intermetallic Pt4AgBi(311) surface in F-43m by ML-DFT (r2SCAN) → surface energy 1.2 J/m2
yttrium indium phosphide YInP2 in P3m1, (10-10)-oriented surface by ML-r2SCAN+rVV10 → surface energy 0.9 J/m2
Er2Ge3Ga(112) surface in I4/mmm by ML-DFT (r2SCAN) → surface energy 0.9 J/m2
intermetallic SrAgPd4(20-21) surface in P6_3/mmc by ML-DFT (r2SCAN) → surface energy 1.3 J/m2
cesium iridium oxide Cs2Ir5O10 in C2/m, (11-1)-oriented surface by ML-DFT (r2SCAN) → surface energy 0.7 J/m2
Y5Hf2Al2BiC4(10-1) surface in C2 by ML-DFT (r2SCAN) → surface energy 1.3 J/m2
TbRhGe2 in Immm, (013) surface by ML-DFT (r2SCAN) → surface energy 1.3 J/m2
hafnium cadmium nitride Hf2CdN in Cmcm, (023)-oriented surface by ML-DFT (r2SCAN) → surface energy 1.6 J/m2